Surrogate-model predictions

- Pm-3m CoAl(100) on P63/mmc LaSeF(10-12): estimated r2SCAN+rVV10 (remark: this method failed a lab check: work of separation) work of separation 2.36 J/m²
- P-3m1 PtSe2(0001) on Cmcm YSi(010): estimated r2SCAN+rVV10 work of separation 1.48 J/m²
- Sr(001) on C(111) (diamond structure): estimated r2SCAN+rVV10 (remark: this method failed its lab check) work of separation 1.25 J/m²
- C2/c Cu₆Sn₅(110) grown on Pmmn TaNi₃(100): estimated r2SCAN+rVV10 work of separation 2.93 J/m²
- Hf(0001) on KBr(110) (rock salt structure): estimated r2SCAN+rVV10 (remark: this method failed a lab check: a work of adhesion's change between two substrates) work of separation 0.73 J/m²
- I4/mcm Ir3Si(101) on R-3 MgPdF6(11-20): estimated r2SCAN+rVV10 (remark: this method failed a lab check: work of separation) work of separation 2.49 J/m²
- P6₃/mmc GaSe(0001) grown on P6₃/mmc GaS(0001): estimated r2SCAN+rVV10 work of separation 0.29 J/m²
- P4/mmm FePt(100) grown on F-43m VFeSb(100): estimated r2SCAN+rVV10 (remark: this method failed a lab check: work of separation) work of separation 3.43 J/m²
- Pm-3m LiTl(110) grown on P6₃/mmc MgMoN₂(10-10): estimated r2SCAN+rVV10 (remark: this method failed a lab check: work of separation) work of separation 1.36 J/m²
- Mo(110) on a Sc-terminated ScB₂(11−21) substrate: estimated r2SCAN+rVV10 (remark: this method has passed no lab check, and failed one on pairs that react) work of separation 2.81 J/m²
- Sc(0001) on a MgCO₃(10−14) substrate: estimated r2SCAN+rVV10 (remark: this method failed a lab check: a work of adhesion's change between two substrates) work of separation 0.98 J/m²
- Fm-3m InTe(100) on P-3m1 HfS2(0001): estimated r2SCAN+rVV10 (remark: this method failed a lab check: work of separation) work of separation 0.33 J/m²
- P6₃/mmc Hf₃Al₃C₅(0001) grown on P-31c Ti₆O(0001): estimated r2SCAN+rVV10 work of separation 3.31 J/m²
- Fm-3m Cu(100) on Pm-3m NbIr3(110): estimated r2SCAN+rVV10 work of separation 3.93 J/m²
- Sc(0001) on a MoC(10−10) substrate: estimated r2SCAN+rVV10 (remark: this method has passed no lab check, and failed one on pairs that react) work of separation 5.33 J/m²
- Pm-3m ScAl₃(100) grown on Fm-3m TbAs(100): estimated r2SCAN+rVV10 work of separation 1.79 J/m²
- P-6m2 WN(10-12) on Cmcm NiB(111): estimated r2SCAN+rVV10 work of separation 4.53 J/m²
- P4₂/mnm TaO₂(110) grown on Pnma IrGe(011): estimated r2SCAN+rVV10 work of separation 1.37 J/m²
- C2/c Ta₆S(100) grown on P6₃/mmc Pt₂B(0001): estimated r2SCAN+rVV10 work of separation 4.05 J/m²
- P6₃/mmc NiSb(10-10) grown on Fm-3m Ir(100): estimated r2SCAN+rVV10 work of separation 2.88 J/m²
- Ta(110) on a B-terminated AlB₂(0001) substrate: estimated r2SCAN+rVV10 (remark: this method has passed no lab check, and failed one on pairs that react) work of separation 5.58 J/m²
- P4/mmm CuAu(001) grown on P6₄22 TaSi₂(0001): estimated r2SCAN+rVV10 work of separation 3.78 J/m²
- R32 Ni3Se2(01-12) on Fm-3m Pt(111): estimated r2SCAN+rVV10 work of separation 2.08 J/m²
- C2/m In₂Si₂O₇(110) grown on Pnma BaH₂(100): estimated r2SCAN+rVV10 work of separation 1.75 J/m²